{"formula": "Mn2ZrSn4O12", "sg": "P4/nbm", "xc": "ML-r²SCAN+U", "mn* parallel to the (001) plane [m0]": 0.34}
{"formula": "CsBiMoSe5", "sg": "P1", "xc": "ML-r²SCAN", "vm [km/s]": 1.37}
{"formula": "KO3", "sg": "R-3m", "case": "(11-20) surface", "xc": "ML-r²SCAN", "estimated surface bandgap Eg [eV]": 1.25}
{"formula": "Na9Hf4Co4H3", "sg": "P21/m", "xc": "ML-r²SCAN", "stiffness matrix element C12 [GPa]": 17}